# Predictions of a model fitted to DFT for possibly hypothetical materials

When Mg6C5Sb (#164) is calculated with ML-r2SCAN meta-GGA, the atomic volume is 14.4 Å³/atom.

We ran ML-r2SCAN meta-GGA on Na3Y3ZrS8 (#166) and found that its atomic volume is 23.9 Å³/atom.

We ran ML-r2SCAN meta-GGA on P6C (Pnma) and found that its atomic volume is 18.5 Å³/atom.

We ran ML-r2SCAN meta-GGA on BaSr6Ca2In2Au8 (C2/m) and found that its atomic volume is 29.5 Å³/atom.

When Th2Ge (I4/mcm) is calculated with ML-r2SCAN meta-GGA, the atomic volume is 27.7 Å³/atom.

When AgMnI4 (#82) is calculated with ML-r2SCAN+U+rVV10, the atomic volume is 37.4 Å³/atom.

We ran ML-r2SCAN meta-GGA on ZrTa2Si6 (#21) and found that its atomic volume is 15.1 Å³/atom.

We ran ML-r2SCAN+rVV10 on RbNa3BiSb2 (#91) and found that its atomic volume is 32.4 Å³/atom.

We ran ML-r2SCAN+U on RbFr2Co2F9 (R3m) and found that its atomic volume is 17.7 Å³/atom.

We ran ML-r2SCAN meta-GGA on RuSAs (#198) and found that its atomic volume is 15.9 Å³/atom.

We ran ML-r2SCAN+rVV10 on La2InGaS6 (P21/c) and found that its atomic volume is 21.9 Å³/atom.

When Ta3V3Zn2B2C2 (#194) is calculated with ML-GGA-PBEsol, the atomic volume is 11.8 Å³/atom.

When BiHf16Ti5O44 (#1) is calculated with ML-r2SCAN meta-GGA, the atomic volume is 11.3 Å³/atom.

We ran ML-r2SCAN meta-GGA on MnFe4B3Ir2Pt4 (#71) and found that its atomic volume is 12.5 Å³/atom.

We ran ML-r2SCAN meta-GGA on Mg5Ag2Bi2 (#70) and found that its atomic volume is 23.6 Å³/atom.

We ran ML-r2SCAN+rVV10 on Ca2Se13O2 (#150) and found that its atomic volume is 25.7 Å³/atom.